Machine-learning estimates, not calculations

{"formula": "α-quartz SiO2", "sg": "P3221", "case": "interstitial Si next to interstitial Si", "xc": "estimated HSE06 hybrid DFT", "Eb (Si_i^+ + Si_i^+ ⇌ (Si_i-Si_i)^2+, energy cost of separating the pair) [eV]": 2.06}
{"formula": "cubic Y2O3", "sg": "Ia-3", "case": "Ga on Y's site next to interstitial Co", "xc": "estimated HSE06 hybrid DFT", "Eb (Ga_Y^0 + Co_i^+ ⇌ (Ga_Y-Co_i)^+, energy cost of separating the pair) [eV]": 0.62}
{"formula": "2H-MoS2", "sg": "P63/mmc", "case": "Ba on Mo's site next to interstitial Cl", "xc": "ML-predicted HSE06 hybrid DFT", "Eb (neutral pair from neutral constituents, energy cost of separating the pair) [eV]": 1.62}
{"formula": "cubic diamond (C)", "case": "As–Sb complex (As_C–Sb_C)", "xc": "estimated HSE06 hybrid DFT", "Eb (As_C^0 + Sb_C^+ ⇌ (As_C-Sb_C)^+, energy cost of separating the pair) [eV]": -1.84}
{"formula": "alpha-Al2O3", "sg": "R-3c", "case": "C–Nb complex (C_Al–Nb_Al)", "xc": "surrogate HSE06 hybrid DFT", "Eb (n-type limit, EF = Ec, energy cost of separating the pair) [eV]": 2.5}
{"formula": "Cu2 O1", "sg": "Pn-3m", "case": "Be–vacancy complex (Be_Cu–V_Cu)", "xc": "estimated HSE06 hybrid DFT", "Eb (Be_Cu^+ + V_Cu^- ⇌ (Be_Cu-V_Cu)^0, energy cost of separating the pair) [eV]": 1.13}
{"formula": "Hf1 O4 Zr1", "sg": "Pc", "case": "Be–Fe complex (Be_Zr–Fe_i), ordered alloy", "xc": "ML-predicted HSE06 hybrid DFT", "Eb (Be_Zr^2- + Fe_i^0 ⇌ (Be_Zr-Fe_i)^2-, energy cost of separating the pair) [eV]": 0.88}
{"formula": "Ge", "case": "N–Li complex (N_Ge–Li_i)", "xc": "ML-estimated HSE06 hybrid DFT", "Eb (N_Ge^- + Li_i^+ ⇌ (N_Ge-Li_i)^0, energy cost of separating the pair) [eV]": 0.98}
{"formula": "monoclinic Ga2O3", "case": "C–Si complex (C_Ga–Si_Ga)", "xc": "ML-predicted HSE06 hybrid DFT", "Eb (C_Ga^+ + Si_Ga^+ + 2 e⁻ ⇌ (C_Ga-Si_Ga)^0, energy cost of separating the pair) [eV]": 0.33}
{"formula": "bixbyite In2O3", "case": "Cl–O complex (Cl_i–O_i)", "xc": "ML-estimated HSE06 hybrid DFT", "Eb (Cl_i^+ + O_i^2- ⇌ (Cl_i-O_i)^-, energy cost of separating the pair) [eV]": 1.35}
{"formula": "Al1 N1", "case": "Ba–Zr complex (Ba_Al–Zr_Al)", "xc": "estimated HSE06 hybrid DFT", "Eb (Ba_Al^0 + Zr_Al^+ ⇌ (Ba_Al-Zr_Al)^+, energy cost of separating the pair) [eV]": 0.35}
{"formula": "4H-SiC", "case": "Bi–Ge complex (Bi_Si–Ge_Si)", "xc": "estimated HSE06 hybrid DFT", "Eb (EF = Ev + Eg/2, energy cost of separating the pair) [eV]": -0.06}
{"formula": "tungstenite (WS2)", "sg": "P6_3/mmc", "case": "As–N complex (As_S–N_S)", "xc": "ML-predicted HSE06 hybrid DFT", "Eb (As_S^0 + N_S^- ⇌ (As_S-N_S)^-, energy cost of separating the pair) [eV]": 0.18}
{"formula": "monoclinic HfO2", "sg": "P2_1/c", "case": "Ti–Cr complex (Ti_Hf–Cr_i)", "xc": "ML-HSE06 hybrid DFT", "Eb (Ti_Hf^0 + Cr_i^3+ ⇌ (Ti_Hf-Cr_i)^3+, energy cost of separating the pair) [eV]": 0.45}
{"formula": "cubic Sc2O3", "sg": "Ia-3", "case": "N on O's site next to interstitial C", "xc": "surrogate HSE06 hybrid DFT", "Eb (n-type limit, EF = Ec, energy cost of separating the pair) [eV]": -0.34}
{"formula": "ZnTe", "sg": "F-43m", "case": "Zr on Zn's site next to interstitial Li", "xc": "surrogate HSE06 hybrid DFT", "Eb (Zr_Zn^0 + Li_i^+ ⇌ (Zr_Zn-Li_i)^+, energy cost of separating the pair) [eV]": 0.22}